Estimates, from a fitted model

Columns: ML-estimated elastic constant C44 [gigapascals]; ML-estimated volume modulus [gigapascals]; ML-estimated melting point [kelvins]
Cu2.6492Ni0.3Al0.9088Be0.142: 70 140 1222
AuMn2F7: 21.7 35 844
Zn3P9N17: 121 180 1416
RhNi3: 122 200 1692
C3P: 6.9 44 1179
TePbO2.97Br0.03: 23.5 39 1065
Fe0.9Ni0.1: 110 150 1644
Co2KSi2: 32.3 47 1258